Machine-learning estimates, not calculations

Mg(0001)/N-ended Ta2N(−12−11) by ML-r2SCAN+rVV10 (remark: this method has passed no lab check, and failed one on pairs that react) -> work of separation W_sep 2.5 J/m^2
Fm-3m LaBi(100) on Fm-3m Mg2Sn(110) by ML-r2SCAN+rVV10 (remark: this method failed a lab check: work of separation) -> work of separation W_sep 1.1 J/m^2
cubic ScPt(111) on a hexagonal LaGa2(10-11) substrate by ML-r2SCAN+rVV10 -> work of separation W_sep 2.4 J/m^2
hexagonal Al5C3N(0001) on an orthorhombic LaScO3(001) substrate by ML-r2SCAN+rVV10 -> work of separation W_sep 1.3 J/m^2